ML-r2SCAN+rVV10 with HSE06 band edges predicts that a F-for-Se substitution in Zn3In2Se6 [R3, No. 146] (in the growth that favours it most) (remark: further charges may be stable) has a ΔHf (EF = E_VBM + Eg/2) of 1.0 eV.

ML-r2SCAN+rVV10 predicts that the (11-20) facet of LuHfIrPtSb2 [R3m, No. 160] has an ionisation energy of 4.0 eV.

ML-r2SCAN+rVV10 gives Li2Al2SbH5 [C2/c, No. 15] an effective mass of holes of 0.8 m₀.

ML-HSEsol gives HgAl2N3H3Te [Cmc21, No. 36] (remark: without LO-TO splitting) a maximum zone-center phonon frequency (no LO-TO splitting) of 3415 1/cm.

ML-r2SCAN predicts that NiIr5Zn6 [Cmmm, No. 65] has a plasma energy ħω_p of 6.2 eV.

ML-r2SCAN predicts that the (0001) surface of Li6Eu6Si9HN [P-3m1] has a work function φ of 2.6 eV.

ML-r2SCAN with hybrid band edges gives Al0.9Ga0.1O1.5 deposited on GaN (remark: a learned potential made the glass; this method failed a lab check) a ΔEc (Al0.9Ga0.1O1.5 relative to GaN) of 2.3 eV.

ML-r2SCAN gives Y3Ga on amorphous SiO2 (remark: a learned potential made the glass) an unrelaxed work of separation of 3.2 J m⁻².

ML-r2SCAN predicts that Ru3PdAl4 [P4/mmm, No. 123] has an estimated energy gap of 0.0 eV.

ML-HSE06 gives Ag16InGa15Te24S8 [P1] an estimated energy gap of 1.3 eV.

ML-HSE06 predicts that PdP3O8 [Cm, No. 8] has an estimated energy gap of 2.6 eV.

ML-r2SCAN gives glassy Si25.1Y6.1Ta2.7O66.1 (remark: a learned potential made the glass) an energy of formation of -3.1 eV atom⁻¹.